crystal  symmetry  functional  plasma frequency [eV]
AlPt₆Ca₂Ge  Pbam, orthorhombic  ML-r²SCAN  3.3
Sr12Eu2Y3Al3Pd2  C2/m  ML-r²SCAN  1.2
CaCo2RhC  P4/mmm  ML-r²SCAN  2.7
Pt₂RuCo₂Ta₂  C2/m, monoclinic  ML-r²SCAN  3.0
Ti₂Pd₄Ba₃  C2/m, monoclinic  ML-r²SCAN  2.1
PdNb₉As₇  P-6, hexagonal  ML-r²SCAN  1.9
Ir₃W₄V  P-3m1, trigonal  ML-r²SCAN  5.0
Y₁₅As₄P₆Se₅  P1, triclinic  ML-r²SCAN  3.6
RhMn₃  P4/mmm, tetragonal  ML-r²SCAN  3.9
Au₆Zn₃MnTa₃Mg  P4/mmm, tetragonal  ML-r²SCAN  5.0
Pt₃Pd₂Am  P6/mmm, hexagonal  ML-r²SCAN  4.5
In15SnO24  R-3  ML-r²SCAN  2.6